# Learned estimates of DFT results (not simulated directly)

When CaHg (Pm$\bar{3}$m) is calculated with an ML model of the bands' velocities (r2SCAN, with PBEsol's spin-orbit correction), the plasma energy in r2SCAN is 6.44 eV. When LaAu$_2$In$_2$ (P4/nmm) is calculated with ML-DFT (r2SCAN), the plasma frequency is 4.81 eV. We ran ML-DFT (r2SCAN) on La$_3$Zn$_2$Si$_4$ (C2/m) and found that its plasma frequency is 3.04 eV. We ran ML-DFT (r2SCAN) on Sc$_6$ZnP$_2$Se$_3$ (C2/m) and found that its plasma frequency is 2.55 eV. We ran ML-r2SCAN+rVV10 on Y$_{18}$Sn$_8$Ge$_3$Bi$_9$Te$_6$Se$_8$ (P4/mmm) and found that its plasma frequency is 3.63 eV. We ran ML-DFT (r2SCAN) on ScCo$_4$Ga$_3$ (P4/mmm) and found that its plasma frequency is 3.34 eV. When Nd$_3$Co$_{13}$B$_2$ (P6/mmm) is calculated with ML-DFT (r2SCAN), the plasma frequency is 2.70 eV. When ZrRu$_5$Al$_4$ (P4/mmm) is calculated with ML-DFT (r2SCAN), the plasma frequency is 5.86 eV. We ran ML-DFT (r2SCAN) on Ta$_3$OBi (Cmcm) and found that its plasma frequency is 3.44 eV. When CaZn2Al (Cmcm) is calculated with ML-DFT (r2SCAN), the plasma frequency is 4.74 eV. When Sr3TiCu4 (P4/mmm) is calculated with ML-DFT (r2SCAN), the plasma frequency is 3.49 eV. We ran ML-DFT (r2SCAN) on Tm$_2$AlTe (Cmcm) and found that its plasma frequency is 2.96 eV. When ZrPdAu$_2$ (Pmmn) is calculated with ML-DFT (r2SCAN), the plasma frequency is 4.23 eV. We ran ML-DFT (r2SCAN) on SrSc$_{26}$Ga$_{10}$Ni (P4/mmm) and found that its plasma frequency is 1.49 eV. When Ca$_3$Ir$_2$Zn$_2$ (P$\bar{6}$2c) is calculated with ML-DFT (r2SCAN), the plasma frequency is 3.06 eV. We ran ML-DFT (r2SCAN) on Pt$_9$Cu$_2$Au (P4/mmm) and found that its plasma frequency is 5.76 eV. We ran ML-r2SCAN+rVV10 on Sc$_3$Ti$_6$Ir$_2$Ru$_4$ (Imm2) and found that its plasma frequency is 3.23 eV. We ran ML-DFT (r2SCAN) on SnSi3 (Pm-3m) and found that its plasma frequency is 7.79 eV. When Ta$_4$U$_2$Si$_5$ (Ibam) is calculated with ML-DFT (r2SCAN), the plasma frequency is 1.87 eV. When Mn$_2$IrB$_5$ (P$\bar{3}$m1) is calculated with ML-DFT (r2SCAN), the plasma frequency is 2.98 eV. We ran ML-DFT (r2SCAN) on Ni$_6$AuIr$_2$ (C2/m) and found that its plasma frequency is 4.28 eV. We ran ML-DFT (r2SCAN) on Y$_4$CuTePbO$_2$ (P4/nmm) and found that its plasma frequency is 2.75 eV. When WCo2P (Cmcm) is calculated with ML-DFT (r2SCAN), the plasma frequency is 2.78 eV. When Sr$_2$Al$_4$Sn$_3$Ge (P$\bar{4}$m2) is calculated with ML-DFT (r2SCAN), the plasma frequency is 5.16 eV.